Estimates for ideal, clean interfaces

Task: estimate the ML-estimated r2SCAN+rVV10 result for trigonal GeO₂(101̄1) on a cubic NaCl(110) substrate.
Answer: separation work 0.7 J m-2

Q: What does ML-estimated r2SCAN+rVV10 give for cubic YH₂(111) on an orthorhombic BaAg₂(121) substrate?
A: The separation work is 1 J m-2.

Q: What does ML-estimated r2SCAN+rVV10 give for Amm2 BaTiO3(100) on P42/nmc HfO2(001)?
A: The separation work is 1.7 J m-2.

Task: estimate the ML-estimated r2SCAN+rVV10 result for hexagonal Nb₃Se₄(101̄0) on an α-Pt₂Si(100) substrate.
Answer: separation work 1.6 J m-2

Q: What does ML-estimated r2SCAN+rVV10 give for hexagonal VB₂(101̄1) on a ZrSi2-type HfGe₂(010) substrate?
A: The separation work is 3.2 J m-2.

Q: What does ML-estimated r2SCAN+rVV10 give for fcc Cu(111) on a cubic KTaO₃(110) substrate (remark: this method failed a lab check: work of separation)?
A: The separation work is 0.9 J m-2.

Q: What does ML-estimated r2SCAN+rVV10 give for cubic HfB₁₂(100) on an orthorhombic Sb₂S₃(100) substrate (remark: this method failed a lab check: work of separation)?
A: The separation work is 1.5 J m-2.

Q: What does ML-estimated r2SCAN+rVV10 give for orthorhombic RuB₂(110) on an AlB2-type YbSi₂(101̄1) substrate?
A: The separation work is 2.5 J m-2.

Q: What does ML-estimated r2SCAN+rVV10 give for CsCl-type ThTe(111) on a fluorite-type PrH₂(111) substrate?
A: The separation work is 1.3 J m-2.

Task: estimate the ML-estimated r2SCAN+rVV10 result for cubic Ca(111) on an α-Ga(100) substrate.
Answer: separation work 1.9 J m-2

Task: estimate the ML-estimated r2SCAN+rVV10 result for orthorhombic PdSi(101) on a rhombohedral KBrO₃(112̄0) substrate (remark: this method failed a lab check: work of separation).
Answer: separation work 1.2 J m-2

Task: estimate the ML-estimated r2SCAN+rVV10 result for L12 ThRh₃(100) on a cubic FeNi₃(110) substrate.
Answer: separation work 4.8 J m-2